A fitted model's guesses for known or invented materials (not simulated directly).

ML-HSE06 with spin-orbit coupling where it matters, averaged at 300 K, over all directions gives K4BaV2S8 in Ibam a direction-averaged hole mass from HSE06 of 1.55 m₀.
ML-r2SCAN+U predicts that Mo and Be on each other's sites in Be3MoO6 in R-3 (charge: 0) has a ΔE for site exchange of a nearby atom pair of 2.67 eV.
ML-DFT-r2SCAN predicts that CaTiO3 in R-3c has a shear modulus μ of 108 GPa.
ML-HSE06 + SOC predicts that InxGa1−xAs (x = 0.5625)/In0.3125Al0.6875As0.9375P0.0625, pseudomorphic on In0.375Ga0.625As(001) (remark: this method failed a lab check) has a CBM of In0.3125Al0.6875As0.9375P0.0625 relative to In0.5625Ga0.4375As of 0.83 eV.